Task: estimate the ML-HSE06 + SOC result for the Al0.25In0.75As/InP heterojunction, (001) orientation, at the in-plane lattice constant of In0.125Ga0.875As (remark: this method failed a lab check).
Answer: conduction band discontinuity ΔEc (positive if higher in the second layer) 0.1 eV

Task: estimate the ML-r2SCAN with HSE06's shift result for a-Ti13Si52Sb35 (remark: a learned potential made the glass; this method failed a lab check).
Answer: predicted Tauc optical gap 1.0 eV